Estimated by a model fitted to DFT

| formula | theory | remark | work of separation W_sep [J/m²] |
|---|---|---|---|
| Im-3m W(111) on Pm-3m Ti3InN(111) | ML-predicted r2SCAN+rVV10 | - | 4.2 |
| WC(11-20) with a NbP(001) overlayer | ML-predicted r2SCAN+rVV10 | - | 4.3 |
| CaZnF4(001) with a TiAl3(001) overlayer | ML-predicted r2SCAN+rVV10 | this method failed a lab check: work of separation | 1.2 |
| TmNiSb(110) with a LaRh2(110) overlayer | ML-predicted r2SCAN+rVV10 | this method failed a lab check: work of separation | 2.6 |
| Cr2AlC(0001) with a Cu2SnTe3(101) overlayer | ML-predicted r2SCAN+rVV10 | - | 2.8 |
| Th(100) with a NbP(001) overlayer | ML-predicted r2SCAN+rVV10 | - | 3.3 |
| Fm-3m K2Se(110) on F-43m HoNiSb(110) | ML-predicted r2SCAN+rVV10 | - | 0.9 |
| Si3Ge(112) [diamond structure (110)] with a TlBr(100) overlayer | ML-predicted r2SCAN+rVV10 | - | 0.4 |